Ba3Ir2Zn4 in C2/m / ML-r²SCAN / bulk modulus B: 43 GPa
Co2GaNiSc4 in No. 166 / ML-r²SCAN / bulk modulus B: 99 GPa
AlLa2Pd2 in No. 15 / ML-r²SCAN / bulk modulus B: 77 GPa
Zr3BaN in Pm-3m / ML-r²SCAN / bulk modulus B: 89 GPa
Ti2VSn in C2/c / ML-r²SCAN / bulk modulus B: 112 GPa
Ag2CuF6Sr in No. 14 / ML-r²SCAN / bulk modulus B: 61 GPa
Ag2GaInO4 in No. 164 / ML-r²SCAN / bulk modulus B: 136 GPa
ThZn3 in No. 194 / ML-r²SCAN / bulk modulus B: 88 GPa
MnIrSiGa in F-43m / ML-r²SCAN / bulk modulus B: 189 GPa
BiCrO11P2Ti2 in No. 174 / ML-r²SCAN+U / bulk modulus B: 132 GPa
AgClSe3Tl2 in No. 11 / ML-r²SCAN+rVV10 / bulk modulus B: 31 GPa
YTaGe in P4/nmm / ML-r²SCAN / bulk modulus B: 113 GPa